Surrogate-model predictions

Calculations on HoN(100) [Fm-3m] on top of Na2HgO2(110) [I4/mmm] with ML-r2SCAN+rVV10 yield an ideal work of separation (W_sep) of 0.84 J/m².